A fitted model's guesses for materials that may not exist

[ML-r²SCAN] Y2AlC [P63/mmc]: ΔEf = -0.33 eV/atom
[ML-r²SCAN] Al₁₅ScY₃La₉S₄₂ [P2₁/m]: isotropic average of the lattice thermal conductivity tensor at 300 K without isotopic disorder (phonon Boltzmann equation, r2SCAN meta-GGA) = 1.53 W m⁻¹ K⁻¹
[ML-r²SCAN] bismuth mercury oxide (BiHgO₃) [R3]: electronic contribution to the dielectric constant = 7.24
[ML-GGA-PBEsol] TiScPbC [P-3m1]: shear elastic modulus = 76 GPa
[ML-r2SCAN+U] AlFeNa₂Si₄O₁₂ [C2] (remark: without LO-TO splitting): highest optical phonon frequency at Γ = 1094 1/cm
[ML-r2SCAN+rVV10] C₄H₇Cl₃O [P2₁/c]: CBM effective mass = 4.4 m₀
[ML-r2SCAN+rVV10 with HSE06 band edges] SnHgAg₂Te₃S [Cm], Ge substituting for Sn, growth conditions giving the lowest defect formation energy (remark: further charges may be stable): formation energy with the Fermi level at midgap = 0.20 eV
[ML-r²SCAN] Ba6Gd2W3O18 [P21]: bulk modulus B0 = 110 GPa
[ML-r2SCAN+U] Cd₂CrVMn₄U₂O₁₅ [P2₁] (remark: without LO-TO splitting): highest optical phonon frequency at Γ = 747 1/cm
[ML-r²SCAN] melt-quenched amorphous AlHfOx (Al:Hf = 78:22) (remark: a learned potential made the glass): low-frequency dielectric constant = 10.9
[ML-r²SCAN] intermetallic Y₆Pd₂Au [Immm], neutral vacancy on the Au sublattice, at the Au-rich extreme: energy of formation = 2.70 eV
[ML-r2SCAN with hybrid band edges] Sc₀.₅Ti₀.₅O₁.₀₇N₀.₄₆ on a GaN substrate (remark: a learned potential made the glass; this method failed a lab check): conduction band offset (CBO, Sc₀.₅Ti₀.₅O₁.₀₇N₀.₄₆ relative to GaN) = 0.47 eV